Rough figures, taken from calculations and perturbed at random

θ-Al2O3, Ga on Al's site next to interstitial H | approximate HSE06 | +1/-1 level, VBM-referenced: 3.77 eV
baddeleyite-type HfO2, nearest-neighbour pair of one La atom in place of a host Hf atom and Zr substituting for Hf | approximate HSE06 | transition level above valence band (+1/0): 0.29 eV